Surrogate-model predictions

{"formula": "sinoite (Si2N2O)", "case": "1NN complex of a single Cl interstitial with a single Fe interstitial", "xc": "ML-estimated HSE06", "binding energy associated with Cl_i(0) + Fe_i(+1) → Cl_i–Fe_i(+1) [eV]": 1.07}
{"formula": "YOF", "sg": "R-3m", "case": "manganese migration by the interstitial mechanism, rhombohedral, charge +2", "xc": "ML-HSE06", "migration barrier [eV]": 2.05}